Surrogate-model predictions

monoclinic tantalum pentoxide (100) covered by rhombohedral gallium oxide (011̄2) | ML-predicted r2SCAN+rVV10 | work of separation 2.93 J/m²
hexagonal Zr₅Al₃C(101̄0) covered by hexagonal Nb₃Se₄(101̄0) | ML-predicted r2SCAN+rVV10 | work of separation 1.65 J/m²
rhombohedral Ge₄As₂Te₇(0001) covered by cubic beryllium selenide (111)A | ML-predicted r2SCAN+rVV10 | work of separation 0.29 J/m²
thallium(0001)/titanium monoboride (210) | ML-predicted r2SCAN+rVV10 (remark: this method has passed no lab check, and failed one on pairs that react) | work of separation 1.68 J/m²
tetragonal Sr₄As₂O(001) covered by fcc nickel(110) | ML-predicted r2SCAN+rVV10 (remark: this method failed a lab check: work of separation) | work of separation 1.7 J/m²
tetragonal Cu₂CdSiTe₄(001) covered by cubic rubidium hydride (110) | ML-predicted r2SCAN+rVV10 | work of separation 0.94 J/m²
hexagonal hafnium diboride (112̄0) covered by bcc sodium(110) | ML-predicted r2SCAN+rVV10 | work of separation 1.64 J/m²
B2 HoMg(100) covered by orthorhombic Ir₂Si(001) | ML-predicted r2SCAN+rVV10 | work of separation 4.1 J/m²
Fd-3m LuRh2(111) on I4/mmm ZrH2(101) | ML-predicted r2SCAN+rVV10 | work of separation 3.07 J/m²
wurtzite copper(I) iodide (0001)B covered by cubic FeNi₃(111) | ML-predicted r2SCAN+rVV10 (remark: this method failed a lab check: work of separation) | work of separation 1.43 J/m²
L12 HfIr₃(111) covered by L12 VIr₃(111) | ML-predicted r2SCAN+rVV10 | work of separation 6.33 J/m²
tetragonal nickel fluoride (100) covered by bcc tantalum(110) | ML-predicted r2SCAN+rVV10 (remark: this method failed a lab check: work of separation) | work of separation 1.25 J/m²
hexagonal vanadium aluminum carbide (101̄0) covered by tetragonal tin(100) | ML-predicted r2SCAN+rVV10 | work of separation 1.67 J/m²
cubic sodium chloride (100) covered by hexagonal ruthenium(101̄1) | ML-predicted r2SCAN+rVV10 (remark: this method failed a lab check: work of separation) | work of separation 0.52 J/m²
fluorite thorium dioxide (111) covered by hexagonal scandium monotelluride (101̄0) | ML-predicted r2SCAN+rVV10 (remark: this method failed a lab check: work of separation) | work of separation 0.58 J/m²
PbFCl-type calcium hydride bromide (001) covered by tetragonal Pt₃Ge(112) | ML-predicted r2SCAN+rVV10 (remark: this method failed a lab check: work of separation) | work of separation 0.43 J/m²
monoclinic Pd₇Se₂(101̄) covered by tetragonal Cr₅B₃(101) | ML-predicted r2SCAN+rVV10 | work of separation 4.13 J/m²
P6/mmm ScB2(0001) on Fm-3m ZrO2(111) | ML-predicted r2SCAN+rVV10 (remark: this method failed a lab check: work of separation) | work of separation 2.09 J/m²
R-3m NaLuS2(10-14) on I41/a BaMoO4(112) | ML-predicted r2SCAN+rVV10 | work of separation 0.83 J/m²
cubic TiIr₃(111) covered by orthorhombic Cu₃Sn(100) | ML-predicted r2SCAN+rVV10 | work of separation 3.95 J/m²
Fm-3m ZrN(100) on R-3m RbLaSe2(0001) | ML-predicted r2SCAN+rVV10 (remark: this method failed a lab check: work of separation) | work of separation 0.21 J/m²
half-Heusler ThNiSn(110) covered by tetragonal manganese(II) fluoride (100) | ML-predicted r2SCAN+rVV10 | work of separation 1.55 J/m²
orthorhombic AlInN₂(100) [wurtzite (11-20)] covered by hexagonal aluminum nitride (101̄0) | ML-predicted r2SCAN+rVV10 | work of separation 2.27 J/m²
rhombohedral molybdenum disulfide (0001) covered by hexagonal zirconium diboride (112̄0) | ML-predicted r2SCAN+rVV10 (remark: this method failed a lab check: work of separation) | work of separation 0.84 J/m²